These calculated values have been blurred a little, so none is exact.

The predicted electron barrier from the first layer into the second for ZnSe0.4375Te0.5625/Hg0.4375Cd0.5625Se on GaSb(001), using approximate HSE06 + spin-orbit coupling, is -1.5 eV.
For the electron barrier from the first layer into the second for Al0.125Ga0.875P0.875Sb0.125/In0.375Al0.625As0.625P0.375 on AlAs0.875P0.125(001), the approximate HSE06 + spin-orbit coupling value is 0.10 eV.
The predicted electron barrier from the first layer into the second for β-Al0.5Ga1.5O3/β-AlIn0.25Ga0.75O3 on β-Ga2O3(−201), using approximate dielectric-dependent hybrid + spin-orbit coupling, is 0.14 eV.
According to approximate HSE06 + spin-orbit coupling, the electron barrier from the first layer into the second for In0.0625Al0.5Ga0.4375N/AlN on Al0.375Ga0.625N(0001) equals about 1.22 eV.
In approximate HSE06 + spin-orbit coupling, the electron barrier from the first layer into the second associated with the GaAsP (37.5% P)–ZnSSe (93.75% Se) heterointerface (substrate: Ge(110)) (remark: this method failed a lab check: barrier for electrons) is -0.40 eV.
For the SiGe (71.875% Ge)–germanium heterointerface (substrate: Ge<sub>0.90625</sub>Sn<sub>0.09375</sub>(001)), the electron barrier from the first layer into the second expected from approximate HSE06 + spin-orbit coupling is about 0.0 eV.
The entry for In0.125Al0.875As0.3125P0.6875/In0.5Al0.1875Ga0.3125P on GaAs(001) records the approximate HSE06 + spin-orbit coupling electron barrier from the first layer into the second as about 0.09 eV.
Approximate dielectric-dependent hybrid + spin-orbit coupling puts the electron barrier from the first layer into the second for the La<sub>0.5</sub>Y<sub>0.5</sub>Al<sub>0.75</sub>Sc<sub>0.25</sub>O<sub>3</sub>–lead titanate heterointerface (substrate: SrTiO<sub>3</sub>(001)) (remark: this method failed a lab check: barrier for electrons) at about -3.09 eV.
For Al0.0625Ga0.9375N/Al0.75Ga0.25N on Al0.5625Ga0.4375N(0001), the approximate HSE06 + spin-orbit coupling electron barrier from the first layer into the second is about 0.70 eV.
The approximate dielectric-dependent hybrid + spin-orbit coupling number for the electron barrier from the first layer into the second of the lanthanum gallate–KTa<sub>0.25</sub>Nb<sub>0.75</sub>O<sub>3</sub> heterointerface (substrate: KTa<sub>0.25</sub>Nb<sub>0.75</sub>O<sub>3</sub>(001)) (remark: this method failed a lab check: barrier for electrons) is about -2.19 eV.
Approximate HSE06 + spin-orbit coupling electron barrier from the first layer into the second for the AlGaSb (75% Al)–indium arsenide heterointerface (substrate: InAs(001)): -1.4 eV.
Checked the approximate HSE06 + spin-orbit coupling electron barrier from the first layer into the second for the Al<sub>0.0625</sub>Ga<sub>0.9375</sub>As<sub>0.9375</sub>Sb<sub>0.0625</sub>–AlAsSb (12.5% Sb) heterointerface (substrate: GaAs(001)) and got about 0.1 eV.
Turning to In0.625Al0.375P/In0.5625Al0.0625Ga0.375P on AlAs0.625Sb0.375(001), the approximate HSE06 + spin-orbit coupling electron barrier from the first layer into the second amounts to about -0.5 eV.
